Estimates, from a fitted model

For each compound: ML-estimated band gap [eV]; ML-estimated atomic volume [Å³]; ML-estimated formation enthalpy per atom [eV/atom]; ML-estimated Debye θ [K]; ML-estimated highest optical mode frequency [meV]
Na2Ho2MgAs2O10 | 5.08 12.62 -2.67 450 109
Fe0.17Nb0.08Zr0.92Se2 | 0.32 22.9 -1.38 240 33.6
Sr0.9Ba0.1H2 | 3.70 15.42 -0.62 340 139
Ta2Si0.6Sn0.4Te4 | 0.08 26.6 -0.47 180 50.0
B6AgC | 2.14 8.71 -0.02 770 174
BaTeS3 | 2.22 28.4 -1.06 200 46.0
ordered AlTlSe0.5S1.5 | 2.54 24.8 -0.97 180 63.9
BaRb2SnS4 | 3.30 30.8 -1.45 180 44.3
Zr3SnO8 | 5.00 11.54 -3.34 530 92.5
Ta4Nb2Al2P2O15 | 1.68 12.21 -2.83 470 113
YBS3 | 2.90 19.41 -1.46 350 107
InIrW | 0.74 17.93 -0.12 260 25.4
Al0.05Ga0.95As | 1.48 22.7 -0.42 340 41.3
Ag6SeCl8 | 2.23 22.9 -0.59 140 33.9
Zn0.9Co0.1OP0.04 | 3.27 12.04 -1.76 420 80.2
NaCu2BiSe3 | 0.81 22.5 -0.49 190 26.9
S0.76Ge0.24 | 2.75 24.8 -0.34 210 59.9
Fe0.47Bi4.53S7 | 0.79 24.8 -0.34 190 37.3
Be3InP3 | 1.16 15.66 -0.37 500 72.4
Fe2Sb2O7 | 2.04 11.25 -1.62 530 97.2
CuGa0.99Sn0.01S2 | 2.42 18.82 -0.74 350 46.0
Ba2SiS2Se2 | 3.38 28.2 -1.83 210 65.4
Sr3Ge(BiSe4)2 | 0.93 28.0 -1.13 200 30.6
B2Se3 | 2.29 22.0 -0.23 200 112
Zn6I2O5 | 3.61 17.58 -1.51 260 79.5
I-4 Cu2ZnSn0.94Si0.06S4 | 1.59 19.83 -0.60 310 50.1
Sb2MoO8 | 3.16 12.60 -1.62 480 120
SrSn7P10 | 0.80 23.2 -0.27 290 42.1
Cs2AgBi0.86Sb0.14Br6 | 2.14 36.2 -1.25 140 22.6
AlSb0.51As0.49 | 1.68 25.6 -0.40 330 45.3
VZn2YbO6 | 3.10 12.18 -2.58 400 107
V0.8Ga0.2O | 0.79 9.90 -2.21 580 69.6